Surrogate-model predictions

monoclinic HfO2, In_{Hf}–Y_{Hf} pair by ML-HSE06 → association energy (isolated defects minus complex) for (In_{Hf}-Y_{Hf})^{•} from In_{Hf}^{•} + Y_{Hf}^{×} 0.99 eV
zinc-blende InP, complex of nitrogen in an interstitial position and vanadium in an interstitial position by estimated HSE06 → association energy (isolated defects minus complex) for (N_{i}-vanadium_{i})^{•} from N_{i}^{×} + vanadium_{i}^{•} 1.45 eV
α-BeO, Ta_{Be}–Fe_{i} pair by ML-HSE06 → association energy (isolated defects minus complex) for (Ta_{Be}-Fe_{i})^{•} from Ta_{Be}^{•} + Fe_{i}^{×} 1.19 eV
α-quartz SiO2 (space group P3221), Nb_{Si}–Li_{i} pair by ML-HSE06 → association energy (isolated defects minus complex) for (Nb_{Si}-Li_{i})^{•} from Nb_{Si}^{×} + Li_{i}^{•} 0.27 eV
zinc-blende GaAs, As_{Ga}–P_{Ga} pair by estimated HSE06 → association energy (isolated defects minus complex) for (As_{Ga}-P_{Ga})^{•} from As_{Ga}^{×} + P_{Ga}^{•} 0.41 eV
bixbyite In2O3 (space group Ia-3), Li_{In}–K_{i} pair by estimated HSE06 → association energy (isolated defects minus complex) for (Li_{In}-K_{i})^{•} from Li_{In}^{×} + K_{i}^{•} 0.82 eV
ordered Hf0.5Zr0.5O2 (space group Pc), La_{Hf}–N_{i} pair, an ordered alloy by ML-estimated HSE06 → association energy (isolated defects minus complex) for (La_{Hf}-N_{i})^{•} from La_{Hf}′ + N_{i}^{••} 0.61 eV
rutile GeO2 (space group P42/mnm), Ti_{Ge}–Na_{i} pair by surrogate HSE06 → association energy (isolated defects minus complex) for (Ti_{Ge}-Na_{i})^{•} from Ti_{Ge}^{×} + Na_{i}^{•} 0.1 eV
HfSiO4 (space group I41/amd), Ga_{Hf}–Y_{Si} pair by ML-HSE06 → association energy (isolated defects minus complex) for (Ga_{Hf}-Y_{Si})′′ from Ga_{Hf}′ + Y_{Si}′ 0.26 eV
beta-Ga2O3 (space group C2/m), interstitial Cu next to interstitial F by surrogate HSE06 → association energy (isolated defects minus complex) for Fermi level at the host's own trapped hole's level -0.02 eV
cubic Y2O3 (space group Ia-3), Ge on Y's site next to Mg on Y's site by ML-predicted HSE06 → association energy (isolated defects minus complex) for (Ge_{Y}-Mg_{Y})^{×} from Ge_{Y}^{•} + Mg_{Y}′ 0.53 eV
zinc-blende ZnSe (space group F-43m), K on Zn's site next to interstitial H by ML-estimated HSE06 → association energy (isolated defects minus complex) for (K_{Zn}-H_{i})^{×} from K_{Zn}′ + H_{i}^{•} 0.91 eV
rutile SnO2, Ag_{Sn}–Sb_{Sn} pair by surrogate HSE06 → association energy (isolated defects minus complex) for neutral defects 2.5 eV
zinc-blende CdTe (space group F-43m), Na on Cd's site next to interstitial Be by ML-predicted HSE06 → association energy (isolated defects minus complex) for EF at the VBM 0.91 eV
beta-Si3N4, Ga_{N}–Te_{N} pair by ML-predicted HSE06 → association energy (isolated defects minus complex) for (Ga_{N}-Te_{N})^{×} from Ga_{N}′ + Te_{N}^{•} 1.28 eV
wurtzite GaN (space group P63mc), Y_{Ga}–F_{i} pair by estimated HSE06 → association energy (isolated defects minus complex) for EF at the VBM 0.55 eV